Approximate values from a learned model for materials that may not exist:

Calculations on the Ir (110) [Fm-3m]/NiPS3 (001) [C2/m] interface with ML-r²SCAN+rVV10 with HSE06 band edges (remark: this method failed a lab check) yield an n-SBH of 1.12 eV.
Calculations on the TiSi2 (010) [Fddd]/YPtSb (110) [F-43m] interface with ML-r²SCAN+rVV10 with HSE06 band edges (remark: this method failed a lab check) yield an n-SBH of 0.65 eV.
Calculations on I4/m Ta4N5(100) on Im-3 IrP3(110) with ML-r²SCAN+rVV10 with HSE06 band edges (remark: this method failed a lab check) yield an n-SBH of 1.06 eV.
With ML-r²SCAN+rVV10 with HSE06 band edges, we obtain for the LaSn3 (111) [Pm-3m]/InP (111)B [F-43m] interface (remark: this method failed a lab check) an n-SBH of 0.40 eV.
Calculations on the Co (100) [Fm-3m]/Zn3Mo2O9 (001) [P2_1/m] interface with ML-r²SCAN+rVV10 with HSE06 band edges (remark: this method failed a lab check) yield an n-SBH of 1.47 eV.
Calculations on the NiB (111) [Cmcm]/LaVO4 (010) [P2_1/c] interface with ML-r²SCAN+rVV10 with HSE06 band edges (remark: this method failed a lab check) yield an n-SBH of 1.09 eV.
With ML-r²SCAN+rVV10 with HSE06 band edges, we obtain for the Ag2F (01-11) [P-3m1]/BaZrO3 (110) [Pm-3m] interface (remark: this method failed a lab check) an n-SBH of 2.16 eV.
With ML-r²SCAN+rVV10 with HSE06 band edges, we obtain for the ErMg (100) [Pm-3m]/TiS2 (0001) [P-3m1] interface (remark: this method failed a lab check; 4f levels left out) an n-SBH of 0.20 eV.
Calculations on the IrSi (011) [Pnma]/As2Se3 (010) [P2_1/c] interface, fit 2 with ML-r²SCAN+rVV10 with HSE06 band edges (remark: this method failed a lab check) yield an n-SBH of 1.18 eV.
With ML-r²SCAN+rVV10 with HSE06 band edges, we obtain for the La (0001) [P6_3/mmc]/AgGaS2 (101) [I-42d] interface (remark: this method failed a lab check) an n-SBH of 0.37 eV.
Calculations on the Ag2F (10-10) [P-3m1]/BaO (100) [Fm-3m] interface with ML-r²SCAN+rVV10 with HSE06 band edges (remark: this method failed a lab check) yield an n-SBH of 2.08 eV.
With ML-r²SCAN+rVV10 with HSE06 band edges, we obtain for Fm-3m Rh(100) on C2/c LuNbO4(010) (remark: this method failed a lab check) an n-SBH of 1.08 eV.
With ML-r²SCAN+rVV10 with HSE06 band edges, we obtain for the Na (110) [Im-3m]/CuBSe2 (110) [I-42d] interface (remark: this method failed a lab check) an n-SBH of 1.04 eV.
Calculations on the Co2FeAl (100) [Fm-3m]/Si (111) [Fd-3m] interface with ML-r²SCAN+rVV10 with HSE06 band edges (remark: this method failed a lab check) yield an n-SBH of 0.45 eV.
Calculations on the Mo (111) [Im-3m]/KO (111) [Cmce] interface with ML-r²SCAN+rVV10 with HSE06 band edges (remark: this method failed a lab check) yield an n-SBH of 2.33 eV.
With ML-r²SCAN+rVV10 with HSE06 band edges, we obtain for P-3m1 ZrTe2(0001) on R-3 ZnSnF6(01-12) (remark: this method failed a lab check) an n-SBH of 0.16 eV.
Calculations on the RuAl (100) [Pm-3m]/FeF2 (101) [P4_2/mnm] interface with ML-r²SCAN+rVV10 with HSE06 band edges (remark: this method failed a lab check) yield an n-SBH of 2.18 eV.
Calculations on the NbRu (111) [P4/mmm]/BaSe (100) [Fm-3m] interface with ML-r²SCAN+rVV10 with HSE06 band edges (remark: this method failed a lab check) yield an n-SBH of 0.35 eV.
Calculations on the Co2FeAl (100) [Fm-3m]/HfO2 (111) [P2_1/c] interface with ML-r²SCAN+rVV10 with HSE06 band edges (remark: this method failed a lab check) yield an n-SBH of 1.68 eV.
With ML-r²SCAN+rVV10 with HSE06 band edges, we obtain for the V3Sn (100) [Pm-3n]/Si (100) [Fd-3m] interface (remark: this method failed a lab check) an n-SBH of 0.54 eV.
Calculations on the Rh (100) [Fm-3m]/ZnS (110) [F-43m] interface with ML-r²SCAN+rVV10 with HSE06 band edges (remark: this method failed a lab check) yield an n-SBH of 1.26 eV.
Calculations on the YSi2 (10-10) [P6/mmm]/SiC2N4 (100) [Pn-3m] interface, fit 2 with ML-r²SCAN+rVV10 with HSE06 band edges (remark: this method failed a lab check) yield an n-SBH of 3.10 eV.
With ML-r²SCAN+rVV10 with HSE06 band edges, we obtain for the TiB2 (10-11) [P6/mmm]/Sr3Ti2O7 (001) [I4/mmm] interface (remark: this method failed a lab check) an n-SBH of 0.18 eV.
Calculations on the LaSn3 (110) [Pm-3m]/KBr (100) [Fm-3m] interface with ML-r²SCAN+rVV10 with HSE06 band edges (remark: this method failed a lab check) yield an n-SBH of 1.15 eV.
With ML-r²SCAN+rVV10 with HSE06 band edges, we obtain for Fm-3m Al(110) on Cc Cu2GeSe3(010) (remark: this method failed a lab check) an n-SBH of 0.04 eV.
With ML-r²SCAN+rVV10 with HSE06 band edges, we obtain for the HoRh (111) [Pm-3m]/BaMgF4 (010) [Cmc2_1] interface (remark: this method failed a lab check; 4f levels left out) an n-SBH of 1.98 eV.
With ML-r²SCAN+rVV10 with HSE06 band edges, we obtain for the NdSe (100) [Fm-3m]/BAs (100) [F-43m] interface, fit 3 (remark: this method failed a lab check; 4f levels left out) an n-SBH of 1.64 eV.
Calculations on the Nb (110) [Im-3m]/La2O3 (110) [Ia-3] interface with ML-r²SCAN+rVV10 with HSE06 band edges (remark: this method failed a lab check) yield an n-SBH of 0.92 eV.
With ML-r²SCAN+rVV10 with HSE06 band edges, we obtain for the NdHg (110) [Pm-3m]/InGaO3 (0001) [P6_3/mmc] interface (remark: this method failed a lab check; 4f levels left out) an n-SBH of -0.45 eV.
With ML-r²SCAN+rVV10 with HSE06 band edges, we obtain for the Pt2B (0001) [P6_3/mmc]/FeP2 (010) [Pnnm] interface, fit 3 (remark: this method failed a lab check) an n-SBH of 0.37 eV.
Calculations on the YMg (111) [Pm-3m]/MoS2 (0001) [P6_3/mmc] interface with ML-r²SCAN+rVV10 with HSE06 band edges (remark: this method failed a lab check) yield an n-SBH of 0.52 eV.
Calculations on the HoMg (110) [Pm-3m]/K2PtS2 (013) [Immm] interface, fit 2 with ML-r²SCAN+rVV10 with HSE06 band edges (remark: this method failed a lab check; 4f levels left out) yield an n-SBH of 0.40 eV.